Estimated by a model fitted to DFT

## monoclinic hafnia, O_i–P_O
ML-HSE results
remark: shallow levels aren't counted
(+5/+3) defect level above the top of the valence band: 1.44 eV

## α-aluminum oxide (space group R-3c), Fe_Al–C_Al
estimated HSE results
remark: shallow levels aren't counted
(+3/+2) defect level above the top of the valence band: 0.16 eV

## gallium(III) nitride, Fe_i–Sc_Ga
ML-estimated HSE results
remark: shallow levels aren't counted
(+2/+1) defect level above the top of the valence band: 0.89 eV

## α-quartz SiO2 (space group P3221), Li on Si's site next to Mg on Si's site
estimated HSE results
remark: shallow levels aren't counted
(-3/-4) defect level above the top of the valence band: 5.01 eV

## gallium(III) arsenide, Sr_Ga–Si_As
estimated HSE results
remark: shallow levels aren't counted
(+1/0) defect level above the top of the valence band: 0.08 eV

## 4H-silicon carbide, V_Si–As_C
ML-predicted HSE results
remark: shallow levels aren't counted
(0/-1) defect level above the top of the valence band: 1.74 eV